Estimated by a model fitted to DFT

Crystal  Symmetry  System  Functional  Remark  Result
4H-SiC  -  carbon atom at an interstitial site beside a titanium atom occupying a silicon site  ML-HSE06  shallow levels aren't counted  +1/0 level relative to the VBM 1.36 eV
zircon, ZrSiO4  -  substitutional As on the Si sublattice next to Fe substituting for Si  estimated HSE06  shallow levels aren't counted  transition level above valence band (-2/-3) 5.23 eV
tetragonal SrTiO3  -  Ag_Ti-Zn_Sr pair  ML-HSE06  shallow levels aren't counted  position of the 0/-1 level above the VBM 0.72 eV
monoclinic HfO2  -  complex of boron in place of one hafnium atom and a Ca_Hf substitution  surrogate HSE06  shallow levels aren't counted  -1/-3 thermodynamic level (from VBM) 1.92 eV
silicon  -  Ag_Si-O_i pair  surrogate HSE06  shallow levels aren't counted  transition level above valence band (0/-1) 0.79 eV
wurtzite GaN  -  Ga at an interstitial site as a nearest neighbour of one Li atom in an interstitial position  estimated HSE06  shallow levels aren't counted  ε(+2/0) above the valence band maximum 2.95 eV
zinc-blende InP  -  single S atom replacing P paired with Re substituting for In at nearest-neighbour distance  ML-estimated HSE06  shallow levels aren't counted  thermodynamic charge transition level (+2/+1) from the valence band 0.5 eV
c-BN  -  nearest-neighbour pair of a single Be atom replacing B and F at a site normally held by N  ML-HSE06  shallow levels aren't counted  ε(+1/0) referenced to the valence band edge 4.29 eV
germanium  -  single As atom replacing Ge directly beside Te on the Ge sublattice  ML-estimated HSE06  shallow levels aren't counted  position of the +2/+1 level above the VBM 0.21 eV
zinc-blende GaSb  -  substitutional Cl on the Sb sublattice paired with Mg in place of one Ga atom  ML-HSE06  shallow levels aren't counted  ε(+1/0) above the valence band maximum 0.57 eV
wurtzite AlN  -  Al on N's site next to Re on Al's site  estimated HSE06  shallow levels aren't counted  ε(-1/-2) above the valence band maximum 4.86 eV
α-Al2O3  R-3c  Si occupying one O site paired with Si on the Al sublattice at nearest-neighbour distance  estimated HSE06  shallow levels aren't counted  location of ε(+5/+3) above the valence band edge 1.97 eV
monoclinic Ga2O3  -  Na in place of one Ga atom next to Zr at a Ga site  estimated HSE06  shallow levels aren't counted  energy of the +2/+1 transition above the valence band top 0.29 eV
B1 MgO  -  S_O-Sb_Mg complex  ML-predicted HSE06  shallow levels aren't counted  transition level above valence band (+1/-1) 5.37 eV
SiGe, ordered as zinc blende (the real alloy is random)  -  Sr at a site normally held by Si adjacent to substitutional Se on the Si site  ML-estimated HSE06  shallow levels aren't counted  transition level above valence band (+2/+1) 0.07 eV
beta-Si3N4  P63/m  Hf_Si-P_N complex  estimated HSE06  shallow levels aren't counted  E(+4/+3) − E_VBM 0.25 eV
2H-WS2  P63/mmc  H interstitial beside a Cr interstitial  estimated HSE06  shallow levels aren't counted  location of ε(+1/0) above the valence band edge 1.26 eV
monoclinic ZrO2  P21/c  complex of Mn replacing a Zr atom and N substituting for O  ML-predicted HSE06  shallow levels aren't counted  transition level above valence band (+2/0) 2.2 eV
wurtzite ZnO  -  P_O substitution paired with a K_i interstitial  estimated HSE06  shallow levels aren't counted  E(+4/+2) − E_VBM 0.01 eV
anatase TiO2  I41/amd  Mg_Ti-Si_O pair  ML-estimated HSE06  shallow levels aren't counted  +4/+2 charge-state transition energy above the VBM 2.58 eV
diamond (C)  -  P replacing a C atom beside a F_C substitution  estimated HSE06  shallow levels aren't counted  transition level above valence band (+1/0) 1.78 eV
Cu2O  Pn-3m  C_O substitution next to magnesium at a copper site  estimated HSE06  shallow levels aren't counted  transition level above valence band (+1/0) 0.18 eV
bixbyite Sc2O3  -  substitutional Li on the Sc site as a nearest neighbour of interstitial H  ML-estimated HSE06  shallow levels aren't counted  location of ε(-1/-3) above the valence band edge 4.61 eV
quartz-type GeO2  -  sulfur substituting for oxygen next to silicon at an oxygen site  ML-estimated HSE06  shallow levels aren't counted  thermodynamic 0/-1 level above the valence band 4.43 eV